Formula	Symmetry	Theory	Specific surface energy [J/m2]
(210)-oriented In2B2NP3 surface	C2, No. 5	ML-r²SCAN	0.75
(0001)-oriented Al3Zn5 surface	R-3m, No. 166	ML-r²SCAN	0.63